Surrogate-model predictions

{"compound": "Gd3NbO7 (010) (Cmcm) on a C (100) (Fd-3m) substrate", "method": "ML-r²SCAN+rVV10", "W_sep [J m-2]": 2.59}
{"compound": "K2MgH4 (001) (I4/mmm) on a Cu2ZnGeSe4 (001) (I-42m) substrate", "method": "ML-r²SCAN+rVV10", "W_sep [J m-2]": 0.79}
{"compound": "ZrTe (10-11) (P-6m2) on a RbTmO2 (10-14) (R-3m) substrate", "method": "ML-r²SCAN+rVV10", "remark": "this method failed a lab check: work of separation", "W_sep [J m-2]": 1.38}
{"compound": "K (110) (Im-3m) on a Sr3V2O8 (01-15) (R-3m) substrate", "method": "ML-r²SCAN+rVV10", "remark": "this method failed a lab check: work of separation", "W_sep [J m-2]": 0.61}
{"compound": "BeSe (110) (F-43m) on a RbO (011) (Immm) substrate", "method": "ML-r²SCAN+rVV10", "W_sep [J m-2]": 0.32}
{"compound": "ZrC (100) (Fm-3m) on a Mo2N (001) (I41/amd) substrate", "method": "ML-r²SCAN+rVV10", "W_sep [J m-2]": 2.53}
{"compound": "V (110) (Im-3m) on a RbBr (100) (Fm-3m) substrate", "method": "ML-r²SCAN+rVV10", "remark": "this method failed a lab check: work of separation", "W_sep [J m-2]": 0.43}
{"compound": "Cr (110) (Im-3m) on a Pd (111) (Fm-3m) substrate", "method": "ML-r²SCAN+rVV10", "W_sep [J m-2]": 5.23}
{"compound": "TiB2 (10-11) (P6/mmm) on an Au (100) (Fm-3m) substrate", "method": "ML-r²SCAN+rVV10", "W_sep [J m-2]": 2.88}
{"compound": "YGa2 (0001) (P6/mmm) on a Co (111) (Fm-3m) substrate", "method": "ML-r²SCAN+rVV10", "W_sep [J m-2]": 3.18}
{"compound": "Sm2O2Se (01-11) (P-3m1) on a La3TaO7 (100) (Cmcm) substrate", "method": "ML-r²SCAN+rVV10", "W_sep [J m-2]": 0.73}
{"compound": "Co (111) (Fm-3m) on a PtSn2 (110) (Fm-3m) substrate", "method": "ML-r²SCAN+rVV10", "W_sep [J m-2]": 2.64}
{"compound": "Pt2Si (112) (I4/mmm) on a PdCoO2 (01-12) (R-3m) substrate", "method": "ML-r²SCAN+rVV10", "W_sep [J m-2]": 1.94}
{"compound": "W (111) (Im-3m) on a La3TaO7 (110) (Cmcm) substrate", "method": "ML-r²SCAN+rVV10", "remark": "this method failed a lab check: work of separation", "W_sep [J m-2]": 2.05}
{"compound": "LaRhO3 (100) (Pnma) on a Bi2Al4O9 (010) (Pbam) substrate", "method": "ML-r²SCAN+rVV10", "W_sep [J m-2]": 0.79}
{"compound": "ScPdSb (110) (F-43m) on a MgF2 (110) (P42/mnm) substrate", "method": "ML-r²SCAN+rVV10", "W_sep [J m-2]": 1.22}
{"compound": "Fe3O4 (100) (Fd-3m) on a CaMg2N2 (0001) (P-3m1) substrate", "method": "ML-r²SCAN+rVV10", "remark": "this method failed a lab check: work of separation", "W_sep [J m-2]": 1.88}
{"compound": "Pm-3m MgPd(100) on Fm-3m Pb(100)", "method": "ML-r²SCAN+rVV10", "W_sep [J m-2]": 2.25}
{"compound": "Pt2Ge (11-21) (P-62m) on a Ca2SnO4 (010) (Pbam) substrate", "method": "ML-r²SCAN+rVV10", "remark": "this method failed a lab check: work of separation", "W_sep [J m-2]": 1.76}
{"compound": "Ce(001) on CaWO4(001) (scheelite structure)", "method": "ML-r²SCAN+rVV10", "remark": "this method failed a lab check: a work of adhesion's change between two substrates", "W_sep [J m-2]": 1.43}
{"compound": "Pnma NiGe(101) on Pnma Ca3SiO(110)", "method": "ML-r²SCAN+rVV10", "remark": "this method failed a lab check: work of separation", "W_sep [J m-2]": 1.8}
{"compound": "RuAl(110) on Sn-ended CaSnO3(010) (orthorhombic perovskite structure)", "method": "ML-r²SCAN+rVV10", "remark": "this method failed a lab check: a work of adhesion's change between two substrates", "W_sep [J m-2]": 2.4}
{"compound": "Pm-3m LuPd(110) on P-6m2 WC(10-10)", "method": "ML-r²SCAN+rVV10", "W_sep [J m-2]": 3.64}
{"compound": "interface between Sr (111) and Fe2P-structured Pd2Si (10−11)", "method": "ML-r²SCAN+rVV10", "remark": "this method has passed no lab check, and failed one on pairs that react", "W_sep [J m-2]": 2.25}